Within ML-r2SCAN+rVV10, BeInAsTe in #160 (remark: without LO-TO splitting) is found to have a maximum zone-center phonon frequency (no LO-TO splitting) of 502 cm^-1. Within ML-r2SCAN+D4, P4As4O11S in #2 (remark: without LO-TO splitting) is found to have a maximum zone-center phonon frequency (no LO-TO splitting) of 1123 cm^-1. PrCoS2O5 in #157 was studied in ML-r2SCAN meta-GGA (remark: without LO-TO splitting), where its maximum zone-center phonon frequency (no LO-TO splitting) equals 987 cm^-1. Within ML-PBEsol+U, Mg2Sc3CrO9 in #62 (remark: without LO-TO splitting) is found to have a maximum zone-center phonon frequency (no LO-TO splitting) of 778 cm^-1. Within ML-r2SCAN meta-GGA, BaCa4Cu2N4 in #130 (remark: without LO-TO splitting) is found to have a maximum zone-center phonon frequency (no LO-TO splitting) of 661 cm^-1. Within ML-r2SCAN meta-GGA, Ba2Mg3P2O2 in #139 (remark: without LO-TO splitting) is found to have a maximum zone-center phonon frequency (no LO-TO splitting) of 452 cm^-1. Na4Sr3Si2N6 in #12 was studied in ML-r2SCAN meta-GGA (remark: without LO-TO splitting), where its maximum zone-center phonon frequency (no LO-TO splitting) equals 845 cm^-1. MnCu3Nb8O24 in #3 was studied in ML-r2SCAN+U (remark: without LO-TO splitting), where its maximum zone-center phonon frequency (no LO-TO splitting) equals 866 cm^-1. Within ML-HSEsol, MgCd4Te5 in #156 (remark: without LO-TO splitting) is found to have a maximum zone-center phonon frequency (no LO-TO splitting) of 274 cm^-1. Within ML-r2SCAN+U, NbSb2O5Cl in #2 (remark: without LO-TO splitting) is found to have a maximum zone-center phonon frequency (no LO-TO splitting) of 874 cm^-1. Li3YN2 in #164 was studied in ML-r2SCAN meta-GGA (remark: without LO-TO splitting), where its maximum zone-center phonon frequency (no LO-TO splitting) equals 643 cm^-1. NaLi9NdCl3O5 in P21/c was studied in ML-r2SCAN+rVV10 (remark: without LO-TO splitting), where its maximum zone-center phonon frequency (no LO-TO splitting) equals 681 cm^-1. Within ML-r2SCAN meta-GGA, MgCoRuSi in Pm (remark: without LO-TO splitting) is found to have a maximum zone-center phonon frequency (no LO-TO splitting) of 383 cm^-1. Within ML-r2SCAN meta-GGA, LiPd3 in #221 (remark: without LO-TO splitting) is found to have a maximum zone-center phonon frequency (no LO-TO splitting) of 281 cm^-1. CdSi2O5 in #60 was studied in ML-r2SCANh (remark: without LO-TO splitting), where its maximum zone-center phonon frequency (no LO-TO splitting) equals 1198 cm^-1. Within ML-r2SCAN+U, KCuCl3 in #62 (remark: without LO-TO splitting) is found to have a maximum zone-center phonon frequency (no LO-TO splitting) of 310 cm^-1. Within ML-B3LYP, Sr3ZrSe5 in #51 (remark: without LO-TO splitting) is found to have a maximum zone-center phonon frequency (no LO-TO splitting) of 248 cm^-1. Within ML-r2SCAN meta-GGA, Ba2LuCu3O6 in #123 (remark: without LO-TO splitting) is found to have a maximum zone-center phonon frequency (no LO-TO splitting) of 645 cm^-1. V5W3O20 in P-1 was studied in ML-r2SCAN+U (remark: without LO-TO splitting), where its maximum zone-center phonon frequency (no LO-TO splitting) equals 1003 cm^-1. Within ML-r2SCAN meta-GGA, BaSn3GeAs2O12 in #12 (remark: without LO-TO splitting) is found to have a maximum zone-center phonon frequency (no LO-TO splitting) of 834 cm^-1. ZnIn2GeAs4 in #121 was studied in ML-r2SCAN+rVV10 (remark: without LO-TO splitting), where its maximum zone-center phonon frequency (no LO-TO splitting) equals 259 cm^-1. Within ML-r2SCAN+U, CuPO4 in #15 (remark: without LO-TO splitting) is found to have a maximum zone-center phonon frequency (no LO-TO splitting) of 1073 cm^-1. Within ML-r2SCAN meta-GGA, BaLa2Ti3O10 in Cmcm (remark: without LO-TO splitting) is found to have a maximum zone-center phonon frequency (no LO-TO splitting) of 857 cm^-1. ReNi7 in P-1 was studied in ML-r2SCAN meta-GGA (remark: without LO-TO splitting), where its maximum zone-center phonon frequency (no LO-TO splitting) equals 300 cm^-1. Within ML-r2SCAN+rVV10, HgCd2F6 in P3112 (remark: without LO-TO splitting) is found to have a maximum zone-center phonon frequency (no LO-TO splitting) of 423 cm^-1. Cu2CaZr2O5(CO3) in #182 was studied in ML-r2SCAN meta-GGA (remark: without LO-TO splitting), where its maximum zone-center phonon frequency (no LO-TO splitting) equals 1638 cm^-1. MgSc2HfO6 in #146 was studied in ML-HSE06 hybrid DFT (remark: without LO-TO splitting), where its maximum zone-center phonon frequency (no LO-TO splitting) equals 688 cm^-1. Within ML-r2SCANh, ZrTeRu12O22 in I212121 (remark: without LO-TO splitting) is found to have a maximum zone-center phonon frequency (no LO-TO splitting) of 719 cm^-1. Within ML-r2SCAN meta-GGA, Ba3SnS4 in #160 (remark: without LO-TO splitting) is found to have a maximum zone-center phonon frequency (no LO-TO splitting) of 257 cm^-1. Within ML-r2SCAN+rVV10, Cs2TeBr6 in #14 (remark: without LO-TO splitting) is found to have a maximum zone-center phonon frequency (no LO-TO splitting) of 194 cm^-1. Within ML-r2SCAN meta-GGA, MnNF in #2 (remark: without LO-TO splitting) is found to have a maximum zone-center phonon frequency (no LO-TO splitting) of 1474 cm^-1. Within ML-r2SCAN meta-GGA, K3TlIn9Sn3 in #4 (remark: without LO-TO splitting) is found to have a maximum zone-center phonon frequency (no LO-TO splitting) of 176 cm^-1.